Machine-learning estimates, not calculations

We ran surrogate HSE on the Cl_O–Cl_i center in zinc(II) oxide and found that its binding energy (positive if they attract) (between neutral defects) is -0.62 eV.
We ran ML-HSE on the Sc_Al–O_i center in corundum (aluminum oxide) and found that its binding energy (positive if they attract) (Sc_Al(0) + O_i(+1) → Sc_Al–O_i(+1)) is 0.58 eV.